Estimated by a model fitted to DFT

crystal; theory; remark; interfacial cleavage energy [J/m2]
CuAu(101) on top of RuB2(110); surrogate r2SCAN+rVV10; this method has passed no lab check, and failed one on pairs that react; 2.93
Au(001) on top of corundum-type Al2O3(01−12); surrogate r2SCAN+rVV10; this method failed a lab check: a work of adhesion's change between two substrates; 0.87